# Approximate values from a learned model for possibly hypothetical materials (not first-principles results)

Task: estimate the ML-r²SCAN result for the (010) surface plane of LaSc2N (space group Cmcm, orthorhombic).
Answer: workfunction 2.9 eV

Task: estimate the ML-r²SCAN result for the (110) surface plane of Sn5Pd3Tb2 (space group Cmc21, orthorhombic).
Answer: workfunction 4.1 eV